Surrogate-model predictions

fluorite CaF2, P-on-Ca substitution adjacent to substitutional Zr on the Ca site by ML-estimated HSE06 => pair binding energy at total charge -3 1.72 eV
A-La2O3, nearest-neighbor pair of an extra, interstitial Na atom and Hf substituting for La by ML-HSE06 => charge-neutral pair binding energy 0.74 eV